Surrogate-model predictions

* Ti(0001)/Co2Al9(001) junction: ML-predicted r2SCAN+rVV10 interfacial work of separation 4.29 J/m2
* hexagonal NbN(10-12)/LaS(100) junction: ML-predicted r2SCAN+rVV10 interfacial work of separation 2.72 J/m2